Estimates from a network trained on simulations for possibly hypothetical materials (not first-principles results).

Calculations on F_O in GeSi2O6 (C2/c, #15) with ML-HSE (remark: further charges may be stable) yield a charge-state transition level (+/0) referenced to the VBM of 4.03 eV.

With ML-r2SCAN+rVV10 with HSE06 band edges, we obtain for v_As in MgGa4As4Se (R3m, #160) (remark: further charges may be stable) a charge-state transition level (+/0) referenced to the VBM of 0.84 eV.

Calculations on C_N in Mg4P6N12S (I-43m, #217) with ML-r2SCAN with HSE06 band edges (remark: further charges may be stable) yield a charge-state transition level (+/0) referenced to the VBM of 0.77 eV.

With ML-HSE, we obtain for NaInPH (P3m1) a predicted bandgap of 1.99 eV.

With ML-r²SCAN, we obtain for the (103) face of GaWSi4 (P4/mmm, #123) a workfunction of 4.58 eV.

With ML-r2SCAN with HSE06 band edges, we obtain for v_Sr in SrB2O4 (Fd-3m, #227) (in the growth that favours it most) (remark: further charges may be stable) a ΔHf (EF = E_VBM + Eg/2) of 0.35 eV.

With ML-r²SCAN, we obtain for the (11-22) surface of Y9Cr3Te5Se10 (P63/mcm) a specific surface energy of 0.63 J/m².

Calculations on the (51-2) face of Ag2AlTi2S6 (C2/m, #12) with ML-r2SCAN+rVV10 yield an ionization energy of 5.51 eV.